Estimates, from a fitted model

ML-estimated Debye temperature [kelvin]:
La6Sn7Ge6Ru6: 260
Sc1 V2: 280
Ir1 P1 Zr1: 380
Ti$_{2}$P$_{1.7}$As$_{0.3}$H$_{6}$PbO$_{14}$: 390
Al1 Cr1 S3: 360
Co1 Ga1 V4: 470
MnIn$_{0.8}$PtSi$_{0.2}$: 230
KLuTe0.1W1.9O8: 300